Predictions of a model fitted to DFT:

ML-r²SCAN predicts that lanthanum palladium silicide (La2Pd3Si3) (Pmmn, orthorhombic) has a spectral position of the reflectivity minimum of 515 nm.
ML-r²SCAN predicts that SrZn2AlSn intermetallic (I4mm, tetragonal) has a spectral position of the reflectivity minimum of 617 nm.